tin-antimony-tellurium-selenium glass (3 at.% Sn, 25 at.% Sb, 16 at.% Te and 56 at.% Se) by ML-r2SCAN+D3 (remark: a learned potential made the glass) → estimated band gap (tail states excluded) 1.04 eV
monoclinic CsSr2Hf4S3N5 [C2/m] by ML-HSE06 → estimated bandgap 2.44 eV
Ni(111) on top of Ga2O3(01−12) (corundum structure) by ML-r2SCAN+rVV10 with HSE06 band edges → Ec − EF at the interface 1.51 eV
Si20.3Pb19.5O60.2 glass by ML-r2SCAN with HSE06's shift (remark: a learned potential made the glass; this method failed a lab check) → estimated Tauc gap energy ET 3.94 eV
rhombohedral MgCd3Te8 (10-10) [R-3], from the bulk band edges by ML-HSE06 → E_vac − E_VBM 5.18 eV
MgWOsCa [F-43m], (210) surface by ML-r2SCAN → WF 2.99 eV
La3LiSiS7 [P63], Li vacancy by ML-DD-RSH-CAM (remark: further charges may be stable) → acceptor ionization energy (-/0) 0.63 eV
tetragonal Cs4Na6Sn5Hg5S20 [I-4], temperature: 300 by ML-r2SCAN+rVV10 → direction-averaged phonon thermal conductivity of the isotopically pure crystal at 300 K from the Boltzmann transport equation with r2SCAN 0.33 W/(m·K)